NaPa2UO8 (F222), at 300 K by ML-DFT-r2SCAN → isotopically pure lattice thermal conductivity 4.3 W/(m K)
Li2MgSnCl6 (R3) by ML-DFT-r2SCAN → mean electron effective mass 1.29 electron masses